# Predictions of a model fitted to DFT for materials that may not exist

- InTe$_{2}$Se in Immm: ML-DFT (r2SCAN) wavelength of the dip in R(λ) 529 nm
- TlTiSi$_{2}$O$_{6}$ in Fdd2, at 300 kelvin: ML-r2SCAN+U median mean free path (MFP) of heat-conducting phonons 2.94 nm